The numbers that follow are not calculations or measurements: all are machine-learned estimates of what the specified method would give. Some random noise has been added.

In this work, the cumulative binding energy for a vacancy whose nearest neighbours include two C in silicon (remark: all defects neutral) at the surrogate HSE06 level is 1.0 eV.
Going by surrogate HSE06, the defect-defect binding energy for an extra Cl atom between lattice sites as a nearest neighbour of the Te_O substitutional defect in monoclinic ZrO2 (remark: all defects neutral) should be 1.6 eV.
For a defect pair in bulk 2H-WSe2 with interstitial Sc next to C occupying one Se site, we find the surrogate HSE06 neutral complex binding energy to be 3.1 eV.
The table lists the surrogate HSE06 binding energy (cost of moving the two defects far apart, all species neutral) for the Pd_Si substitutional defect directly beside H substituting for Si in SiGe as 1.6 eV.
Estimated association energy (energy released on pairing, with all species neutral) for a pair of adjacent defects in SiGe, ordered as zinc blende (the real alloy is random) comprising one Ca atom in place of a host Ge atom and La occupying one Ge site (surrogate HSE06): about 1.6 eV.
The entry for one P atom in place of a host Si atom at the interface of amorphous TiO2 on Si(001) (remark: an idealized interface; a learned potential made the glass) records the surrogate r2SCAN dopant segregation energy as about -0.84 eV.
According to surrogate HSE06, the trapping energy (energy released when the neutral cluster binds one more neutral interstitial) for the dopant-decorated vacancy S4V in Si (Fd-3m) after capturing Ru at an interstitial site equals about 1.19 eV.
Our surrogate r2SCAN estimate of the segregation energy (negative when the best interface site is more stable than a site inside the semiconductor) for substitutional Sb at the interface between Ti (hcp) and Si(110) (remark: an idealized interface) is -0.82 eV.
For a complex of the Br-on-Ge substitution and one Mn atom in place of a host Si atom at nearest-neighbour separation in SiGe, surrogate HSE06 gives the complex binding energy (sum of the two neutral formation energies minus that of the neutral pair) as 2.0 eV.
Estimated defect-pair binding energy (all species neutral, positive for attraction) for Ta substituting for Ge and interstitial Hf in adjacent positions in the SiGe lattice (surrogate HSE06): 1.8 eV.
With exchange and correlation described by surrogate r2SCAN, the best-site segregation energy for a single Mg atom replacing Ge at the interface of Y on Ge(001) (remark: an idealized interface) is -1.6 eV.
With exchange and correlation described by surrogate r2SCAN, the segregation energy (dopant energy at the best interface site minus that inside the semiconductor) for an interstitial F atom at the interface of RhBi on Si(001) (remark: an idealized interface) is -1.44 eV.
Result for one vanadium atom in an interstitial position at the amorphous B0.9Hf0.1O1.55/Si(001) interface (remark: an idealized interface; a learned potential made the glass), surrogate r2SCAN level, interfacial segregation energy: 0.3 eV.
The surrogate r2SCAN prediction for the interfacial segregation energy (energy at the preferred interface site, taking the semiconductor interior as zero) of the S_i defect at the Si(111) face beneath a layer of Pt2Si (ThH2 type) (remark: an idealized interface) is -0.8 eV.
The surrogate HSE06 pairing energy (isolated neutral defects minus neutral pair, positive if bound) for zinc-blende ZnSe with Au at an interstitial site sitting right next to B occupying one Zn site is 1.8 eV.
We report the surrogate r2SCAN interfacial work of separation for Mo-ended Mo2B(001) (CuAl2 structure) covered first with a sheet density of 8.7e14 S atoms per cm² and then with Sn(100) (remark: not checked against measurements) as 0.0 J/m2.
Method: surrogate HSE06; property: binding energy (separated minus paired, all defects neutral); structure: a defect pair in Si3N4 with an extra Ag atom between lattice sites next to S substituting for N; value: 0.6 eV.
As for a vacancy decorated with one B and three Sb on adjacent substitutional sites in silicon (remark: all defects neutral), the cumulative binding energy with surrogate HSE06 comes out at 5.4 eV.
